# Predictions of a model fitted to DFT (not simulated directly)

Compound	Method	Remark	φBn [eV]
P4/mmm Sr2Nb5O9(001) on P-3m1 Pr2O2S(0001), fit 4	ML-r²SCAN+rVV10 with HSE06 band edges	this method failed a lab check; 4f levels left out	0.86
I4/mcm TiSb2(101) on Fm-3m Rb2O(111)	ML-r²SCAN+rVV10 with HSE06 band edges	this method failed a lab check	2.09